Surrogate-model predictions

[surrogate HSE06] polar orthorhombic HfO2 in Pca21, Be_i-H_i complex: pair binding energy (Be_i(+2) + H_i(-1) → Be_i–H_i(+1)) = 0.92 eV
[ML-HSE06] zinc-blende ZnS in F-43m, one Si atom in place of a host Zn atom in the first coordination shell of the Cl_i defect: binding energy (positive if they attract) (Fermi level at the conduction band's bottom) = 0.62 eV
[estimated HSE06] crystalline InGaZnO4, with Ga and Zn ordered in rows, K_In substitution next to a F_i interstitial: binding energy associated with K_In(-1) + F_i(-1) → K_In–F_i(-2) = 0.87 eV
[surrogate HSE06] rutile SnO2, nearest-neighbor pair of a V_Sn vacancy and magnesium on the tin site: binding energy (positive if they attract) (Mg_Sn(-2) + v_Sn(-1) → Mg_Sn–v_Sn(-3)) = 0.13 eV
[ML-estimated HSE06] zinc-blende GaP, Zn substituting for Ga adjacent to a single Zn atom replacing Ga: pair binding energy at total charge -1 = -0.02 eV
[ML-estimated HSE06] fluorite CeO2, nearest-neighbor pair of interstitial carbon and boron substituting for cerium: binding energy of the neutral pair = 4.41 eV
[ML-hybrid DFT (HSE06)] h-BN in P6_3/mmc, pair made of a vacant N site and an interstitial vanadium atom: binding energy Eb for (Va_N-vanadium_i)[0] from Va_N[0] + vanadium_i[0] (isolated defects minus complex) = 4.05 eV
[estimated HSE06] zircon-type HfSiO4, nearest-neighbour configuration of the H_i defect and Nb on the Si sublattice: binding energy (positive if they attract) (Fermi level at mid-gap) = -0.24 eV